Rough figures, taken from calculations and perturbed at random

compound & space group & case & functional & remark & result \\
\hline
4H-SiC & P63mc & B on C's site next to Be on Si's site & approximate HSE & B_C–Be_Si(+3) can rearrange into a lower defect; B_C–Be_Si can rearrange into a lower defect & association energy (B_C^+1 + Be_Si^0 + 2 h⁺ → (B_C–Be_Si)^+3, positive if bound) 3.14 eV \\
monoclinic ordered Hf0.5Zr0.5O2 & Pc, #7 & La_Zr–Si_Hf complex, ordered arrangement of the alloy atoms & approximate HSE & the host may rearrange around La_Zr–Si_Hf(+1) & E(+1/0) - E_VBM 0.44 eV \\